Throughout this document, values are a machine-learned model's estimates of what the named functional would produce, not calculations or measurements. Some random noise has been added.

ML-DFT (r2SCAN) best-site segregation energy for the fluorine interstitial at the interface that SiGe (100) forms with a-HfO<sub>1.22</sub>N<sub>0.52</sub> (remark: an idealized interface; a learned potential made the glass): about -2.2 eV.
With exchange and correlation described by ML-DFT (r2SCAN), the segregation energy (dopant energy at the best interface site minus that inside the semiconductor) for the N_Si substitutional defect at the interface of Si (100) with an overlayer of a-La<sub>2</sub>O<sub>3</sub> (remark: an idealized interface; a learned potential made the glass) is about -1.23 eV.
We report the ML-DFT (r2SCAN) bulk-to-interface segregation energy for an interface between Zr<sub>5</sub>Ge<sub>3</sub> and Si (100) containing substitutional boron on the Si site (remark: an idealized interface) as -1.18 eV.
Question: For the Mo<sub>3</sub>Ge (A15)/Si (100) heterointerface hosting selenium on a host lattice site (remark: an idealized interface), what is the minimum segregation energy (interface minus semiconductor interior, at the most favourable site) in ML-DFT (r2SCAN)? Answer: about -2.69 eV.
We report the ML-DFT (r2SCAN) best-site segregation energy for the silver interstitial at the interface between Lu and Si (111) (remark: an idealized interface) as about -3.2 eV.
The ML-DFT (r2SCAN) result for the dopant segregation energy (positive if the dopant prefers the semiconductor interior to every interface site) of one carbon atom in place of a host Ge atom where TaSi<sub>2</sub> (CrSi2 type) meets Ge (110) (remark: an idealized interface) is -0.65 eV.
Estimated best-site segregation energy for Hf on Si (100) with sulfur at a site normally held by Si at the interface (remark: an idealized interface) (ML-DFT (r2SCAN)): -3.2 eV.
For the segregation energy (energy change on moving the dopant from inside the semiconductor to its most stable interface site) for the B_Ge substitutional defect at an interface site in the Ru/Ge (100) stack (remark: an idealized interface), the ML-DFT (r2SCAN) value is -0.4 eV.
The predicted energy of segregation (dopant at the optimal interface site minus dopant in the semiconductor) for the P_Si substitutional defect located at the SiGe (100)/Ru<sub>2</sub>Si boundary (remark: an idealized interface), using ML-DFT (r2SCAN), is -1.3 eV.
With ML-DFT (r2SCAN), the segregation energy (negative when the best interface site is more stable than a site inside the semiconductor) for substitutional magnesium on the Si site at the IrGe (MnP type)/Si (111) interface (remark: an idealized interface) is -1.8 eV.
The table lists the ML-DFT (r2SCAN) bulk-to-interface transfer energy (dopant energy at the best interface site minus that in the semiconductor) for magnesium on the Ge sublattice at an interface site in the Ag (fcc)/Ge (111) stack (remark: an idealized interface) as -0.5 eV.
System: a single niobium interstitial at the Yb<sub>3</sub>Ge<sub>5</sub> (AlB2 type with ordered vacancies)/Si (111) interface (remark: an idealized interface); functional: ML-DFT (r2SCAN); interface segregation energy: about -0.6 eV.
The ML-DFT (r2SCAN) data give the dopant segregation energy (positive if the dopant prefers the semiconductor interior to every interface site) for sulfur occupying one Si site located at the SiGe (100)/Au boundary (remark: an idealized interface) as about -1.8 eV.
In this work, the segregation energy (minimum dopant energy over interface sites minus its energy within the semiconductor) for one fluorine atom in an interstitial position at the junction of V<sub>3</sub>Pd and Si (111) (remark: an idealized interface) at the ML-DFT (r2SCAN) level is -1.7 eV.
